* L12 InNi₃, (110) facet: ML-r2SCAN meta-GGA E_vac − E_F 4.3 eV
* AlO₅Zn₄ (I4̄), (001) facet: ML-r2SCAN meta-GGA E_vac − E_F 3.9 eV
* Sc2CoIn (Fm-3m), (331) surface: ML-r2SCAN meta-GGA E_vac − E_F 3.7 eV
* GaRhZr (Cmcm), (021) facet: ML-GGA-PBEsol E_vac − E_F 3.7 eV
* OsTcTi₂ (Fm3̄m), (111) facet: ML-r2SCAN meta-GGA E_vac − E_F 3.9 eV
* Ge₄Rh₆Sc (R3̄m), (011̄2) facet: ML-r2SCAN meta-GGA E_vac − E_F 4.5 eV
* FeGa₅Rh₆ (Cmmm), (131) facet: ML-r2SCAN meta-GGA E_vac − E_F 4.8 eV
* Sc5O2F3 (C2/m), (301) surface: ML-r2SCAN meta-GGA E_vac − E_F 2.8 eV
* As₃SeSn₄ (R3̄m), (101̄4) facet: ML-r2SCAN meta-GGA E_vac − E_F 4.5 eV
* NiZr₃ (Cmc2₁), (110) facet: ML-GGA-PBEsol E_vac − E_F 3.5 eV
* CaLa₂Sb₂ (I4/mmm), (103) facet: ML-r2SCAN meta-GGA E_vac − E_F 3.1 eV
* TaZn₃ (R3̄m), (011̄5) facet: ML-r2SCAN+rVV10 E_vac − E_F 4.4 eV
* Al₂MgNi₅ (Immm), (103) facet: ML-r2SCAN meta-GGA E_vac − E_F 4.5 eV
* TiFe2BC (Cmcm), (010) surface: ML-r2SCAN meta-GGA E_vac − E_F 4.3 eV
* AuSeTe₂Y₄ (P2/m), (001) facet: ML-r2SCAN+rVV10 E_vac − E_F 4.3 eV
* Fe₃Ir₄Ni (I4/mmm), (001) facet: ML-r2SCAN meta-GGA E_vac − E_F 4.6 eV
* Co₅Ga₄Mn (R3̄m), (011̄2) facet: ML-r2SCAN meta-GGA E_vac − E_F 4.5 eV
* Fe₆Ge₆U (Immm), (011) facet: ML-r2SCAN meta-GGA E_vac − E_F 4.5 eV
* Al₅Cu (Cmcm), (170) facet: ML-r2SCAN meta-GGA E_vac − E_F 4.2 eV
* Mg3TaNbCd3Te4 (C2/m), (112) surface: ML-r2SCAN+rVV10 E_vac − E_F 3.9 eV
* CoNdSi₃ (I4mm), (110) facet: ML-r2SCAN meta-GGA E_vac − E_F 4.1 eV
* B₄CrMn (P6/mmm), (112̄0) facet: ML-r2SCAN meta-GGA E_vac − E_F 4.9 eV
* Ga₁₃Ni₂₇ScSi₁₃ (Cmm2), (010) facet: ML-r2SCAN meta-GGA E_vac − E_F 4.6 eV
* InMg (P4/mmm), (201) facet: ML-r2SCAN meta-GGA E_vac − E_F 3.8 eV
* MnSe₆Ti₂ (P3̄1m), (0001) facet: ML-GGA-PBEsol E_vac − E_F 5.6 eV
* MgTiAu4 (P4/mmm), (110) surface: ML-r2SCAN meta-GGA E_vac − E_F 4.5 eV
* Y6Ni2Hg (Immm), (101) surface: ML-r2SCAN meta-GGA E_vac − E_F 3.5 eV
* Al4Ga6Cu18SnGe3 (I-4m2), (100) surface: ML-r2SCAN meta-GGA E_vac − E_F 4.6 eV
* Al₂LaU₄ (Cmmm), (110) facet: ML-r2SCAN meta-GGA E_vac − E_F 3.1 eV
* As₃Co₂CrF₃Mn₃ (P2/m), (110) facet: ML-r2SCAN meta-GGA E_vac − E_F 4.3 eV
* AuGa₈ (I4/mmm), (101) facet: ML-r2SCAN meta-GGA E_vac − E_F 4.2 eV
* Ta₂W (P3̄m1), (0001) facet: ML-r2SCAN meta-GGA E_vac − E_F 4.0 eV